Exercise 4. Use the fact that the ML-estimated longitudinal velocity of Cr2 O5 Ti1 [P-1, no. 2] is 8.3 km·s⁻¹.

Nb2 Pt1 S4 Se2? ML-estimated fundamental gap is 1.17 electronvolts.

Product: Ca2 Na2 O12 Se3
ML-estimated refractive index n: 1.59

We note that B2 Os3 Tm1 has an ML-estimated Debye characteristic temperature of 360 K.

Au1 Cs1 Mo2 O8 datasheet
ML-estimated band gap E_g (typ.): 2.51 electron-volts

ML-estimated total thermal conductivity (europium trihydride): 15.3 W/(m K)

Likewise, Tl₀.₉₉Fe₀.₀₁IO₃ possesses an ML-estimated bulk modulus K of 21.6 GPa.

fwiw the ML-estimated formation energy of Bi6 Ni1 Sc8 Te4 is -1.02 eV per atom

The ML-estimated point of fusion of Pt27 Zr7 at room temperature is 2266 K.

Subject: RbZn₄As₀.₀₂P₂.₉₈ ML-estimated bandgap
Hi, the value is 1.39 eV.

As discussed, the ML-estimated band-gap energy of Ca₀.₄La₁.₂₅Ba₁.₃₅Cu₂.₄C₀.₆O₇.₁ is 2.0 electron volts.

Room-temperature ML-estimated Debye temperature Θ_D of AlH2Pd3Se: 350 K

Be2 Br8 Ge1    ML-estimated formation enthalpy    -1.09 eV atom⁻¹

The ML-estimated bulk modulus of S6 Sr1 (Pm-3m, no. 221) equals 24 GPa.

Regarding Er1 K3 O3, its ML-estimated enthalpy of formation from the elements is -2.3 eV/at..

For comparison, GaAs₀.₃Sb₀.₇ has an ML-estimated band-gap energy of 0.64 eV.